Machine-learning estimates for materials that may not exist (not calculations).

- Nb<sub>3</sub>SiS<sub>6</sub> in P6<sub>3</sub>22, hexagonal: ML-r2SCAN meta-GGA ε<sub>2</sub> at 3 eV excluding the intraband (Drude) term 13.2
- Nb<sub>14</sub>GaPt<sub>3</sub>Rh<sub>2</sub>W in I4mm, tetragonal: ML-r2SCAN meta-GGA ε<sub>2</sub> at 3 eV excluding the intraband (Drude) term 19.2
- LaAl<sub>4</sub>Sn<sub>3</sub> in P4/mmm, tetragonal: ML-r2SCAN meta-GGA ε<sub>2</sub> at 3 eV excluding the intraband (Drude) term 17.9
- RhZnSn in I212121: ML-r2SCAN meta-GGA ε<sub>2</sub> at 3 eV excluding the intraband (Drude) term 12.4